Task: estimate the ML-r2SCAN result for Y14U2Si7TcSb7 in #2.
Answer: RMS Fermi velocity 2.18 ×10⁵ m/s

Task: estimate the ML-r2SCAN result for La2Pt in #36.
Answer: optical dielectric constant (imaginary part, 633 nm) 18.0

Task: estimate the ML-r2SCAN result for IrPt3Si4 in #63.
Answer: Debye-averaged speed of sound 2.97 km s⁻¹

Task: estimate the ML-r2SCAN+rVV10 result for Zr2SiSe3 in #2.
Answer: C33 141 GPa

Task: estimate the ML-r2SCAN result for BaNiAuGa2 in #129.
Answer: shear-wave speed cs 1.48 km s⁻¹

Q: What does ML-r2SCAN+rVV10 give for CsAuUS3 in #63 (T = 300 K)?
A: The polycrystalline lattice thermal conductivity (100 nm grain size) is 1.61 W m-1 K-1.

Task: estimate the ML-r2SCAN result for MgAg2In in Fm-3m.
Answer: Im ε_inter at ħω = 0.5 eV 24.5

Q: What does ML-r2SCAN give for LiAgMgCl4 in Pna21?
A: The crystal binding energy relative to isolated atoms is 3.30 eV per atom.

Task: estimate the ML-r2SCAN result for Sc10Pa3Fe2Ge4C6 in Pmmn.
Answer: Im ε_inter at ħω = 0.5 eV 29.7

Task: estimate the ML-r2SCAN shifted to the HSE06 gap result for PbEu(OH)2Cl2 in Cm.
Answer: ideal solar cell efficiency η (thickness L = 0.5 μm, direct absorption) 14.7 %

Q: What does ML-r2SCAN give for ScVCu4Zn2 in #123?
A: The spectral reflectance R(λ) at 650 nm is 51.1 %.

Task: estimate the ML-HSE06 result for Sn14H15ClO2 in P21.
Answer: estimated SOC-corrected band gap 1.76 eV

Q: What does ML-r2SCAN give for VCr2Sb in #123?
A: The saturation magnetization is 0.495 T.

Task: estimate the ML-r2SCAN result for NbNiRhPt in #47.
Answer: degree of spin polarization of the current 1 %

Task: estimate the ML-HSE06 result for a (011)-oriented Ni3MoW2O12 surface in #13 (from the bulk band edges).
Answer: CBM depth below vacuum 4.52 eV

Q: What does ML-r2SCAN+U give for MnAuAlO4 in P2/c?
A: The Debye temp. (from avg. phonon frequency) is 755 K.